| Formula | Symmetry | Theory | Absorptive part ε$_{2}$ of the interband dielectric function averaged from 800 to 2500 nm |
|---|---|---|---|
| Zr6AuGa | Pm-3 | ML-DFT-r2SCAN | 59.5 |
| Zr-Ni-Ga compound ZrNi$_{2}$Ga$_{5}$ | #139 | ML-DFT-r2SCAN | 30.8 |
| Li5Ir2Rh3O20 | C2/m | ML-DFT-r2SCAN | 16.3 |
| Ir-Al-Zr compound Ir$_{8}$AlZr$_{2}$ | #12 | ML-DFT-r2SCAN | 57.7 |
| MgAg4Sn | Cmmm | ML-DFT-r2SCAN | 25.6 |
| Ni-Cu-Al compound Ni$_{6}$Cu$_{2}$Al | #69 | ML-DFT-r2SCAN | 43.7 |
| hafnium cadmium silicide Hf$_{15}$CdSi$_{16}$ | #8 | ML-DFT-r2SCAN | 43.2 |
| Ca2ScTi4Al3 | P-4m2 | ML-DFT-r2SCAN | 32.4 |
| CaSnGe | P3m1 | ML-DFT-r2SCAN | 5.9 |
| Sc2MoRh5 | Pbam | ML-DFT-r2SCAN | 54.6 |
| yttrium platinum silicide Y$_{2}$Pt$_{2}$Si | #127 | ML-DFT-r2SCAN | 34.4 |
| Se3YBi5 | I4/mcm | ML-r2SCAN+rVV10 | 23.7 |